Estimates for ideal, clean interfaces

compound; method; remark; result
P6/mmm HfB₂ (0001)/Pnma LaRhO₃ (100) junction; ML-estimated r2SCAN+rVV10; this method failed a lab check: work of separation; ideal work of separation (W_sep) 6.11 J/m2
Fm-3m Co(110) on I-42d CuGaS2(110); ML-estimated r2SCAN+rVV10; this method failed a lab check: work of separation; ideal work of separation (W_sep) 2.09 J/m2
P21/m ZrTe3(001) on F-43m GaP(100); ML-estimated r2SCAN+rVV10; this method failed a lab check: work of separation; ideal work of separation (W_sep) 0.41 J/m2
Fd-3m LaMg2(100) on P4/nmm PbClF(001); ML-estimated r2SCAN+rVV10; this method failed a lab check: work of separation; ideal work of separation (W_sep) 1.16 J/m2
P6₃/mmc NiSb (10-10)/Pm-3m KZnF₃ (100) junction; ML-estimated r2SCAN+rVV10; this method failed a lab check: work of separation; ideal work of separation (W_sep) 0.35 J/m2
TiAl (101) on top of NaTaO₃ (010) (orthorhombic perovskite structure); ML-estimated r2SCAN+rVV10; this method failed a lab check: a work of adhesion's change between two substrates; separation work 0.96 J/m2
Fm-3m Ir (100)/C2/m NbTe₂ (20-1) junction; ML-estimated r2SCAN+rVV10; -; ideal work of separation (W_sep) 2.01 J/m2
Pm-3m BaMoO₃ (100)/Fm-3m SrO (100) junction; ML-estimated r2SCAN+rVV10; this method failed a lab check: work of separation; ideal work of separation (W_sep) 1.53 J/m2
Fm-3m CoSi₂ (110)/P2₁/c Pd₇Se₂ (10-1) junction; ML-estimated r2SCAN+rVV10; -; ideal work of separation (W_sep) 3.19 J/m2
I4/mcm Ir₃Si (001)/P4/nmm PrOI (001) junction; ML-estimated r2SCAN+rVV10; this method failed a lab check: work of separation; ideal work of separation (W_sep) 0.57 J/m2
F-43m GaP (100)/Fdd2 Sr₃As₄ (010) junction; ML-estimated r2SCAN+rVV10; -; ideal work of separation (W_sep) 0.96 J/m2
Pm-3m YZn(100) on I-42d CaGeN2(100); ML-estimated r2SCAN+rVV10; this method failed a lab check: work of separation; ideal work of separation (W_sep) 3.45 J/m2